{"compound": "orthorhombic Au3SeCl2", "space_group": "Imm2", "system": "(310) slab", "method": "ML-r2SCAN", "surface energy per unit area [J m-2]": 0.13}
{"compound": "orthorhombic ordered Al0.25Ga0.75Si0.75Ge0.25Mo6", "space_group": "Amm2", "system": "(001) slab", "method": "ML-r2SCAN", "surface energy per unit area [J m-2]": 2.47}